ML estimates for known or invented materials.

## LaCuMgSe3 in P2_1/m, monoclinic
ML-DFT-r2SCAN results
effective mass of electrons: 0.54 m_e

## ScInRuF6 in C2, monoclinic
ML-r²SCAN+U results
effective mass of electrons: 16.7 m_e

## Ac3Zn2GeH3O6 in P-1, triclinic
ML-DFT-r2SCAN results
effective mass of electrons: 1.18 m_e

## Sr4SnP4 in P42/nmc
ML-r²SCAN+rVV10 results
effective mass of electrons: 0.53 m_e

## Na3LiAl8Cl7F21 in Cmmm, orthorhombic
ML-DFT-r2SCAN results
effective mass of electrons: 0.57 m_e

## Mg2Al2GeS6 in C2/m, monoclinic
ML-DFT-r2SCAN results
effective mass of electrons: 0.64 m_e

## C26H20BiN10O4S2 in P-1
ML-r²SCAN+rVV10 results
effective mass of electrons: 8.0 m_e

## Ag2TlRuBr6 in P-1
ML-r²SCAN+rVV10 results
effective mass of electrons: 3.8 m_e

## Ca2YTaO6 in P2_1/c, monoclinic
ML-DFT-r2SCAN results
effective mass of electrons: 0.98 m_e

## LiFe2MoBr9 in R3, rhombohedral
ML-r²SCAN+U+rVV10 results
effective mass of electrons: 18.4 m_e

## FrPaS3 in Pm-3m, cubic
ML-r²SCAN+rVV10 results
effective mass of electrons: 4.5 m_e

## GeS4 in Fdd2, orthorhombic
ML-r²SCAN+rVV10 results
effective mass of electrons: 1.34 m_e

## MoNSeO7 in P2_1/c, monoclinic
ML-r²SCAN+rVV10 results
effective mass of electrons: 8.3 m_e

## LaMo2SbO9 in C2/c, monoclinic
ML-DFT-r2SCAN results
effective mass of electrons: 3.4 m_e

## Li2AgCrF6 in Fmm2, orthorhombic
ML-r²SCAN+U results
effective mass of electrons: 3.0 m_e

## Sc3Bi5S12 in Ia-3d, cubic
ML-DFT-r2SCAN results
effective mass of electrons: 1.00 m_e